Estimates, from a fitted model

For each compound: ML-estimated elastic constant C44 [GPa]; ML-estimated shear modulus [GPa]; ML-estimated melting point [K]; ML-estimated enthalpy of formation ΔH_f [eV/atom]
BaCaHgC₂O₇: 25.1 27 1255 -2.15
MgCoSn: 44.7 46 1157 -0.17
LiYSe₂: 23.0 26 1673 -1.93
Sr₃SbGaO₃: 38.8 37 1812 -2.37
Mn₃MgNb₂O₉: 60 65 1728 -2.64
CaSe₂: 27.6 26 1358 -1.49
Ti0.11V0.89: 37.9 44 1952 -0.05
CeB2SbP2: 63 63 1601 -0.64